Surrogate-model predictions (not first-principles results):

When Fe_Mg in MgGeO3 (C2/c) is calculated with ML-HSE (remark: further charges may be stable), the transition level below conduction band (+1/0) is 1.81 eV.